Surrogate-model predictions

- Pm-3n Mo3Ga(100) on Fm-3m ScN(100): ML-estimated r2SCAN+rVV10 (remark: this method failed a lab check: work of separation) work of separation per unit area 2.11 J/m²
- LaCuO3(01-12) on LaZn(100): ML-estimated r2SCAN+rVV10 work of separation per unit area 7.9 J/m²
- R-3m Bi2Te2S(0001) on F-43m GaSb(111)B: ML-estimated r2SCAN+rVV10 work of separation per unit area 0.34 J/m²
- β-W(111) on Ti3InN(111): ML-estimated r2SCAN+rVV10 work of separation per unit area 4.64 J/m²
- Mg(0001) on Nb3S4(10-10): ML-estimated r2SCAN+rVV10 work of separation per unit area 1.23 J/m²
- Pm-3n Nb3Au(110) on P21 HfZrO4(001) [ferroelectric hafnia (100)]: ML-estimated r2SCAN+rVV10 (remark: this method failed a lab check: work of separation) work of separation per unit area 2.75 J/m²
- SrRuO3(010) on ZnTe(100): ML-estimated r2SCAN+rVV10 (remark: this method failed a lab check: work of separation) work of separation per unit area 0.92 J/m²
- HfB12(110) on Cu(110): ML-estimated r2SCAN+rVV10 work of separation per unit area 4.29 J/m²
- AuZn(110) on K3Bi(10-10): ML-estimated r2SCAN+rVV10 (remark: this method failed a lab check: work of separation) work of separation per unit area 0.8 J/m²
- YB2(10-10) on Co2FeSi(111): ML-estimated r2SCAN+rVV10 work of separation per unit area 6.28 J/m²
- rhombohedral Al2O3(0001) on Li2CeP2(0001): ML-estimated r2SCAN+rVV10 work of separation per unit area 1.53 J/m²
- TaSe3(001) on Y3Al5O12(110): ML-estimated r2SCAN+rVV10 (remark: this method failed a lab check: work of separation) work of separation per unit area 0.77 J/m²